| crystal | space group | case | method | remark | result |
|---|---|---|---|---|---|
| platinum (001)/Ca-terminated calcium titanate (010) (orthorhombic perovskite structure) | - | - | ML-r2SCAN+rVV10 with HSE06 band edges | - | electron injection barrier 1.5 eV |
| Li2SiSe2S | Cmc2_1, #36 | Ho_{Se} defect | ML-r2SCAN with HSE06 band edges | further charges may be stable; 4f levels left out | transition level ε(0/1+) measured from the VBM 2.1 eV |
| Sc4Cd6Ge7P3Cl4 | R3m, #160 | - | ML-r2SCAN+rVV10 | - | enthalpy of formation -0.8 eV atom⁻¹ |
| β-Al0.5Ga1.5O3/β-Al0.25In0.25Ga1.5O3 on β-Al1.25In0.25Ga0.5O3(−201) | - | - | an ML model of a dielectric-dependent hybrid + SOC | this method failed a lab check | electron barrier from the first layer into the second layer -0.3 eV |